Surrogate-model predictions

ML-r2SCAN+rVV10 predicts that cementite-type Cr₃C (001) deposited on tetragonal CuAu (110) has a W_sep of 3.9 J/m2.